Machine-learning estimates, not calculations

{"compound": "tetragonal TaMoN(001)/tetragonal InGaP2(001) [zincblende (100)] stack", "method": "ML-r2SCAN+rVV10", "remark": "this method failed a lab check: work of separation", "W_sep [J/m^2]": 0.95}
{"compound": "hexagonal NiSb(10-10)/rock-salt TbTe(100) stack", "method": "ML-r2SCAN+rVV10", "W_sep [J/m^2]": 1.09}
{"compound": "tetragonal TaAs(001)/cubic HfRu(110) stack", "method": "ML-r2SCAN+rVV10", "W_sep [J/m^2]": 4.14}
{"compound": "hexagonal PdTe(10-10)/bcc Ta(110) stack", "method": "ML-r2SCAN+rVV10", "W_sep [J/m^2]": 3.31}